Rough figures, taken from calculations and perturbed at random

zinc-blende InP (F-43m), Cd substituting for In adjacent to a single N atom replacing P / approximate HSE06 / binding energy (Fermi level at the conduction band's bottom) -0.01 eV
alpha-quartz SiO2 (P3221), complex of C in place of one O atom and substitutional Mg on the Si sublattice / approximate HSE06 (remark: C_O–Mg_Si(+1) may not be converged) / binding energy with the Fermi level at mid-gap 2.54 eV
silicon, Zn atom occupying a Si site beside Zn on the Si site / approximate HSE06 / E_B (neutral) 1.95 eV
4H-SiC, diffusing Cl interstitials [+1] / approximate r2SCAN / migration barrier (within the (0 0 1) plane) 1.43 eV
α-Al2O3 (R-3c), complex of a C_Al substitution and Ti replacing an Al atom / approximate HSE06 (remark: C_Al–Ti_Al(0) has rearranged away from the named sites) / energy gain upon C_Al(0) + Ti_Al(0) → C_Al–Ti_Al(0) 1.75 eV
m-HfO2, Y substituting for Hf immediately neighbouring a single F atom replacing O / approximate HSE06 / location of ε(+1/0) above the valence band edge 0.22 eV
HfZrO4 (Pc), complex of Ga in place of one Hf atom and Mg at a Hf site, an ordered alloy / approximate HSE06 / binding energy of the -3 complex -0.45 eV
monoclinic ZrO2, Sr_Zr-Sr_Zr pair / approximate HSE06 / binding energy associated with Sr_Zr(-2) + Sr_Zr(-2) → Sr_Zr–Sr_Zr(-4) -0.74 eV